Compound, Space group, Theory, Electron effective mass [m0]
SrGeSnTe3, P21/m, ML-r2SCAN+rVV10, 0.3